Estimates for ideal, clean interfaces

surrogate r2SCAN+rVV10 gives Pd3Te2(110) (Cmcm) grown on CaF2(111) (Fm-3m) (remark: this method failed a lab check: work of separation) a separation work of 0.3 J/m^2.
surrogate r2SCAN+rVV10 predicts that Zr2Si(101) (I4/mcm) grown on KCl(100) (Fm-3m) (remark: this method failed a lab check: work of separation) has a separation work of 0.67 J/m^2.
surrogate r2SCAN+rVV10 predicts that P4/mmm FePt(101) on P42/nmc ZrO2(100) (remark: this method failed a lab check: work of separation) has a separation work of 1.12 J/m^2.
surrogate r2SCAN+rVV10 predicts that Pd7Se2(10-1) (P21/c) grown on Au(111) (Fm-3m) has a separation work of 2.18 J/m^2.
surrogate r2SCAN+rVV10 gives TiSi2(021) (Cmcm) grown on In2Ge2O7(110) (C2/m) (remark: this method failed a lab check: work of separation) a separation work of 1.67 J/m^2.
surrogate r2SCAN+rVV10 gives Fm-3m TaN(100) on Im-3m W(110) a separation work of 4.14 J/m^2.
surrogate r2SCAN+rVV10 gives ScB12(110) (Fm-3m) grown on CsS(101) (Immm) (remark: this method failed a lab check: work of separation) a separation work of 1.02 J/m^2.
surrogate r2SCAN+rVV10 predicts that SrHBr(001) (P4/nmm) grown on MgAl2O4(100) (Fd-3m) has a separation work of 0.79 J/m^2.
surrogate r2SCAN+rVV10 predicts that CoSi2(111) (Fm-3m) grown on CaZn2As2(10-11) (P-3m1) (remark: this method failed a lab check: work of separation) has a separation work of 0.99 J/m^2.
surrogate r2SCAN+rVV10 gives Li(110)/Sn-terminated SrSnO3(010) (orthorhombic perovskite type) (remark: this method failed a lab check: a work of adhesion's change between two substrates) an ideal work of separation (W_sep) of 3.09 J/m^2.
surrogate r2SCAN+rVV10 gives NiB(110) (Cmcm) grown on Ni3N(10-11) (P6322) a separation work of 4.3 J/m^2.
surrogate r2SCAN+rVV10 gives R-3m PtCoO2(11-20) on I4/mmm HfH2(101) a separation work of 3.29 J/m^2.